| Compound | Symmetry | Case | Functional | Directionally averaged tensile surface stress [N/m] |
|---|---|---|---|---|
| silver aluminum selenide | I-42d, No. 122 | (110) face | ML-DFT-r2SCAN | 0.66 |
| Co2YbAs2 | I4/mmm, No. 139 | (101) face | ML-DFT-r2SCAN | 0.59 |
| RhGaLa2O6 | P21/c, No. 14 | (10-1) face | ML-DFT-r2SCAN | 1.59 |
| Te2MnGeS4 | Pmn21 | (120) surface | ML-DFT-r2SCAN | 0.15 |
| Ti2Mn3Te8 | P-3m1, No. 164 | (0001) face | ML-r2SCAN+rVV10 | 0.26 |
| Fe2ScSi7Te13 | Pmm2, No. 25 | (010) face | ML-DFT-r2SCAN | 0.17 |
| RuNi6La12 | Im-3, No. 204 | (310) face | ML-DFT-r2SCAN | 0.64 |
| Al5Fe6Ta | Immm, No. 71 | (011) face | ML-DFT-r2SCAN | 0.91 |